Machine-learning estimates, not calculations

{"formula": "HfZrO4", "sg": "Pc", "case": "first-neighbour pair formed by substitutional B on the Zr site and Ge at a site normally held by Zr, an ordered alloy", "xc": "surrogate HSE06", "reaction energy gain for B_Zr(-1) + Ge_Zr(-2) → B_Zr–Ge_Zr(-3) [eV]": 0.43}
{"formula": "theta-Al2O3", "case": "substitutional Sc on the Al site with I substituting for O as its nearest neighbour", "xc": "estimated HSE06", "complex binding energy with E_F at the conduction band's bottom [eV]": 0.67}
{"formula": "α-quartz SiO2", "case": "Ge_Si-Sb_Si pair", "xc": "estimated HSE06", "binding energy with pair and constituents neutral [eV]": 0.09}
{"formula": "cuprite Cu2O", "case": "Cl_i-Mn_i complex", "xc": "ML-HSE06", "binding energy (positive if they attract) (Cl_i(-1) + Mn_i(+1) → Cl_i–Mn_i(0)) [eV]": 1.06}
{"formula": "zinc-blende SiGe", "sg": "F-43m", "case": "S on the Ge sublattice as a nearest neighbour of the Ge_i defect, an ordered alloy", "xc": "surrogate HSE06", "binding energy of the pair in charge state +2 [eV]": 0.89}
{"formula": "zinc-blende ZnSe", "sg": "F-43m", "case": "Hf on the Zn sublattice next to the As_Zn substitutional defect", "xc": "surrogate HSE06", "stabilization energy of the pair in As_Zn(0) + Hf_Zn(+2) → As_Zn–Hf_Zn(+2) [eV]": 0.28}
{"formula": "crystalline InGaZnO4, with Ga and Zn ordered in rows", "case": "Fe interstitial next to Li at a site normally held by Ga", "xc": "ML-HSE06", "binding energy (positive if they attract) (Fermi level at the valence band's top) [eV]": 2.13}
{"formula": "zinc-blende GaP", "sg": "F-43m", "case": "Cr interstitial beside Mo on the Ga site", "xc": "ML-HSE06", "binding energy of the pair in charge state +2 [eV]": 0.09}
{"formula": "baddeleyite-type HfO2", "case": "F-on-O substitution paired with a single Na interstitial at nearest-neighbour distance", "xc": "estimated HSE06", "binding energy when E_F lies at the host's own trapped hole's level [eV]": -0.17}
{"formula": "wurtzite GaN", "case": "Ba-on-Ga substitution adjacent to F at a site normally held by N", "xc": "ML-estimated HSE06", "binding energy (attraction positive) for Ba_Ga(-1) + F_N(0) → Ba_Ga–F_N(-1) [eV]": 1.52}
{"formula": "wurtzite AlN", "case": "La on the Al site beside a Ca_Al substitution", "xc": "ML-HSE06", "binding energy of the complex formed via Ca_Al(-1) + La_Al(0) → Ca_Al–La_Al(-1) [eV]": -0.03}
{"formula": "zinc-blende GaSb", "sg": "F-43m", "case": "Hf on Ga's site next to interstitial vanadium (V, which isn't a vacancy)", "xc": "ML-predicted hybrid DFT (HSE06)", "binding energy Eb (Hf_Ga⁺ + vanadiumᵢ⁺ -> (Hf_Ga-vanadiumᵢ)²⁺, positive = bound) [eV]": -0.03}
{"formula": "zinc-blende ZnS", "case": "Ta at a Zn site next to Zr replacing a Zn atom", "xc": "ML-estimated HSE06", "binding energy (positive if they attract) (Ta_Zn(0) + Zr_Zn(0) → Ta_Zn–Zr_Zn(0)) [eV]": 0.52}
{"formula": "wurtzite ZnO", "case": "Cu on Zn's site next to Sb on Zn's site", "xc": "ML-HSE06", "complex binding energy, Cu_Zn(0) + Sb_Zn(+2) → Cu_Zn–Sb_Zn(+2) [eV]": 0.45}
{"formula": "Si", "case": "S on a lattice site complexed with vanadium at an interstitial site", "xc": "surrogate HSE06", "complex binding energy for Fermi level at the valence band maximum (> 0 is attractive) [eV]": -0.23}
{"formula": "cubic Sc2O3", "sg": "Ia-3", "case": "nearest-neighbour configuration of interstitial Li and Cl at an interstitial site", "xc": "surrogate HSE06", "pair binding energy (Cl_i(0) + Li_i(+1) → Cl_i–Li_i(+1)) [eV]": 0.25}